Surrogate-model predictions

crystal & method & ideal work of separation (W_sep) [J/m²] \\
\hline
orthorhombic ZrGe2(021)/rutile RuO2(110) junction & estimated r2SCAN+rVV10 & 2.23 \\
fcc Co(100)/fcc Ac(110) junction & estimated r2SCAN+rVV10 & 2.49 \\